# ML estimates for real and hypothetical materials (not first-principles results)

Crystal; Space group; System; Theory; Remark; Result
N3 Ta1 Ti1; R3c, #161; -; ML-DFT-r2SCAN; -; energy of formation -1.40 eV per atom
ordered Sr0.5Ca0.5I2; P2/c, #13; (1 1 1) face; ML-r2SCAN+rVV10; -; surface energy 0.25 J/m²
Co1 Sb1; Pnma, #62; (1 2 1) face; ML-DFT-r2SCAN; -; surface energy 1.06 J/m²
tetragonal perovskite KNbO3; -; (1 1 0) face; ML-DFT-r2SCAN; -; ionization potential 6.57 eV
Pbcm TlF(201) on P-1 HfZrO4(001) [baddeleyite (001)]; -; -; ML-r2SCAN+rVV10; this method failed a lab check; work of separation 0.87 J/m²
Pt3 Ti1; Pm-3m, #221; -; ML-DFT-r2SCAN; -; bulk modulus 260 GPa
ML PdSe2 in contact with Re(0001); -; -; ML-r2SCAN+rVV10; -; unrelaxed work of separation 4.02 J/m²
Bi-II; -; dilute Rh impurity; ML-r2SCAN+rVV10; -; heat of solution from its element 0.68 eV
As2 Cu1 Ga3 Se2; P-4m2, #115; Ti_Ga; ML-DFT-HSE06; further charges may be stable; transition level above valence band (0/-1) 0.97 eV
amorphous Si59Al27Mg14 oxide; -; -; ML-DFT-r2SCAN; a learned potential made the glass; formation energy -2.96 eV/atom
monolayer SnSe2 on AuAl2(111); -; -; ML-r2SCAN+rVV10; -; unrelaxed work of separation 2.40 J/m²
AlP/GaAsSb (Sb content 31.25%) heterojunction, coherently strained to (001)-oriented InP; -; -; ML-HSE06 + SOC; this method failed a lab check; electron barrier from the first layer into the second 0.12 eV
Ga1 Mg2 Sc6; I4/mmm, #139; -; ML-DFT-r2SCAN; -; bulk modulus 56 GPa
GaN(0001) with a Ca5Ag3 overlayer; -; -; ML-r2SCAN with HSE06 band edges; this method failed a lab check; electron barrier 0.91 eV
Ba3NaCa3CuO10; P-1; (120) surface; ML-r2SCAN+U+rVV10; -; surface energy 0.92 J/m²
NiAl(110)/scheelite-structured PbWO4(001); -; -; ML-r2SCAN+rVV10 with HSE06 band edges; -; electron barrier 1.25 eV
AsTa(PO4)2; P21/m; -; ML-r2SCAN+U and HSE06; -; static permittivity 10.6
ordered Ti0.5Hf0.5O2; I-4m2, #119; migration of the titanium interstitial, ion charge: 4, path: the easiest; ML-r2SCAN on a learned potential's paths; -; migration barrier 1.64 eV
ScRh3 on In2AsP(001); -; -; ML-r2SCAN with HSE06 band edges; this method failed a lab check; electron barrier -0.10 eV
Tc3Sr gate on amorphous HfO2; -; -; ML-DFT-r2SCAN; "a learned potential made the glass; this method failed a lab check"; effective work function 3.29 eV
Bi2 S1 Tm3; P-3m1, #164; -; ML-r2SCAN+rVV10; -; bulk modulus 74 GPa
α-Ga2O3(0001) with a CaAu5 overlayer; -; -; ML-DFT-r2SCAN; -; interface energy -0.43 J/m²
SiGe (Ge content 71.875%)/SiGe (Ge content 25%) heterojunction, coherently strained to (001)-oriented Si0.78125Ge0.21875; -; -; ML-HSE06 + SOC; this method failed a lab check; electron barrier from the first layer into the second -0.20 eV
melt-quenched amorphous antimony-tellurium-sulfur (14 at.% Sb, 8 at.% Te and 78 at.% S); -; -; ML-r2SCAN+D3; a learned potential made the glass; formation energy 0.01 eV/atom